Machine-learning estimates, not calculations

Within surrogate r2SCAN+rVV10, a niobium phosphide (103) (I4_1md)/RbTmS2(10-14) (R-3m) stack (remark: this method failed a lab check: work of separation) is found to have a work of separation of 0.72 J/m².
a platinum ditelluride (0001) (P-3m1)/Sc5Si3(0001) (P6_3/mcm) stack was studied in surrogate r2SCAN+rVV10, where its work of separation equals 1.85 J/m².